Rough figures, taken from calculations and perturbed at random

compound & space group & case & functional & remark & result \\
\hline
monoclinic ZrO2 & - & C_O-Nb_Zr pair & approximate HSE06 & - & Fermi-level-dependent binding energy at the conduction band's bottom -0.28 eV \\
monoclinic HfO2 & P21/c & Lu_Hf-W_Hf complex & approximate HSE06 & some electrons of W_Hf(-3) may be the host's own & binding energy for E_F pinned at the conduction band's bottom -0.67 eV \\
diamond cubic Si & - & Sb on the Si sublattice with one In atom in place of a host Si atom as its nearest neighbour & approximate HSE06 & - & reaction energy gain for In_Si(-1) + Sb_Si(+1) → In_Si–Sb_Si(0) 0.55 eV \\
wurtzite GaN & - & complex of a Cd atom occupying a Ga site and Zn substituting for Ga & approximate HSE06 & - & binding energy (attraction positive) for Cd_Ga(-1) + Zn_Ga(-1) → Cd_Ga–Zn_Ga(-2) -0.6 eV \\
3C-SiC & - & boron on the silicon site paired with boron replacing a silicon atom & approximate HSE06 & - & binding energy for B_Si(0) + B_Si(0) → B_Si–B_Si(0) 0.61 eV \\
wurtzite AlN & - & substitutional Y on the Al sublattice next to Zr replacing an Al atom & approximate HSE06 & - & binding energy evaluated at mid-gap -0.24 eV \\
Hf0.5Zr0.5O2 in hafnia's polar orthorhombic form, with Hf and Zr in alternate (001) planes & - & single Sc atom replacing Hf and La on the Zr sublattice side by side & approximate HSE06 & the host may rearrange around La_Zr–Sc_Hf(+1); the host may rearrange around La_Zr(+1) & binding energy for La_Zr(+1) + Sc_Hf(0) → La_Zr–Sc_Hf(+1) 0.96 eV \\
α-quartz SiO2 & - & complex of Ga on the Si site and a Na_i interstitial & approximate HSE06 & - & binding energy (attraction positive) for Ga_Si(-1) + Na_i(+1) → Ga_Si–Na_i(0) 0.97 eV \\